ML-r2SCAN meta-GGA gives CaYMnInFe in C2 a plasma frequency of 1.74 eV.